ML estimates for possibly hypothetical materials (not first-principles results)

Task: estimate the ML-r²SCANh result for tetragonal Ra₂SiS₄ (I4̄2m).
Answer: static relative permittivity 10.5

Task: estimate the ML-DFT-r2SCAN result for Li12U2S3O9 (I-4).
Answer: static relative permittivity 10.6

Task: estimate the ML-r²SCAN and r²SCAN+rVV10 result for tetragonal HgRb₂Se₂ (I422).
Answer: static relative permittivity 6.7

Q: What does ML-DFT-r2SCAN give for rhombohedral AgLuO₂ (R3̄m)?
A: The static relative permittivity is 10.5.

Q: What does ML-DFT-r2SCAN give for cubic BeCsPO₃F₂ (P2₁3)?
A: The static relative permittivity is 5.13.

Task: estimate the ML-DFT-r2SCAN result for Rb3BaBi(P2O7)2 (P-3).
Answer: static relative permittivity 9.7

Task: estimate the ML-r²SCAN and HSE06 result for K2RuO3 (P63/m).
Answer: static relative permittivity 6.6

Q: What does ML-r²SCAN and r²SCAN+rVV10 give for monoclinic ThCaRb₂S₄ (P2/m)?
A: The static relative permittivity is 10.7.